This document contains no calculations or measurements, only machine-learned estimates of what each named method would give. Some random noise has been added.

Checked the ML-estimated r2SCAN interface segregation energy (referenced to the dopant inside the semiconductor, negative if the best interface site attracts it) for interstitial Al at the Si(111) face beneath a layer of La (fcc) (remark: an idealized interface) and got -3.3 eV.
Going by ML-estimated r2SCAN, the segregation energy (dopant energy at the best interface site minus that inside the semiconductor) for the amorphous Y2Zr2O7/Si3Ge(001) heterointerface hosting a substitutional Zn atom (remark: an idealized interface; a learned potential made the glass) should be about -0.80 eV.
If you need the solute segregation energy (energy with the dopant at its preferred interface site less that with it in the semiconductor) for substitutional S in the interfacial region of amorphous Dy2O3/SiGe(001) (remark: an idealized interface; a learned potential made the glass), ML-estimated r2SCAN gives -1.51 eV.
Checked the ML-estimated r2SCAN segregation energy (energy change on moving the dopant from inside the semiconductor to its most stable interface site) for an interstitial Zr atom placed at the amorphous Ta0.7Ga0.3O2.2-on-Si(001) interface (remark: an idealized interface; a learned potential made the glass) and got -1.9 eV.
We report the ML-estimated r2SCAN segregation energy (energy change on moving the dopant from inside the semiconductor to its most stable interface site) for the ErAs/SiGe(001) interface with the Cu interstitial (remark: an idealized interface) as about -2.5 eV.
The bulk-to-interface transfer energy (dopant energy at the best interface site minus that in the semiconductor) obtained with ML-estimated r2SCAN for a single Na interstitial at the interface that Si(001) forms with Ti (remark: an idealized interface) is -2.4 eV.
Going by ML-estimated r2SCAN, the segregation energy per dopant atom for the W_i defect at the buried interface of Pt2Ge-covered Ge(001) (remark: an idealized interface) should be about -2.4 eV.
For an extra vanadium atom between lattice sites at the interface that Si(110) forms with Pt2Si (remark: an idealized interface), the segregation energy at the ML-estimated r2SCAN level of theory is about -1.51 eV.
For a substitutional N atom at the ZrSi2 (C49)/Si(110) interface (remark: an idealized interface), the bulk-to-interface segregation energy at the ML-estimated r2SCAN level of theory is -2.2 eV.
ML-estimated r2SCAN puts the best-site segregation energy for the Pd interstitial at an interface site in the TiIr3/Si(001) stack (remark: an idealized interface) at -1.3 eV.
For a system consisting of a substitutional N atom at the interface that Si(111) forms with Fe3Si (D03) (remark: an idealized interface), the ML-estimated r2SCAN segregation energy (minimum dopant energy over interface sites minus its energy within the semiconductor) is -1.59 eV.
We consider a substitutional Zn atom placed at the ZrMo2-on-Si(111) interface (remark: an idealized interface), for which the ML-estimated r2SCAN segregation energy (minimum dopant energy over interface sites minus its energy within the semiconductor) is -2.4 eV.
We consider the Zr interstitial at the boundary between Si(001) and a film of amorphous Nb2O5 (remark: an idealized interface; a learned potential made the glass), for which the ML-estimated r2SCAN minimum segregation energy (interface minus semiconductor interior, at the most favourable site) is about -2.0 eV.
For the interfacial segregation energy for substitutional Be on the Si site at the junction of PdGa5 and Si(001) (remark: an idealized interface), the ML-estimated r2SCAN value is -1.27 eV.
The short answer is that the ML-estimated r2SCAN bulk-to-interface segregation energy for the Na interstitial at the junction of TiNi2Ga (relaxed from COD 1522461) and Ge(110) (remark: an idealized interface) is about -0.5 eV.
